| compound | space group | functional | remark | result |
|---|---|---|---|---|
| Au(111)/ML GaSe | - | ML-r2SCAN+rVV10 with HSE06 band edges | this method failed a lab check | electron barrier height 1.03 eV |
| Al3AsS3 | P3m1 | ML-r2SCAN and r2SCAN+rVV10 | - | static dielectric constant ε_0 8.2 |
| Ba24ScP6Pd4Pt6 | Amm2, #38 | ML-DFT-r2SCAN | - | plasma frequency 1.17 eV |
| C4H4O2 | P-1, #2 | ML-r2SCAN+rVV10 | - | ΔE_f -0.38 eV per atom |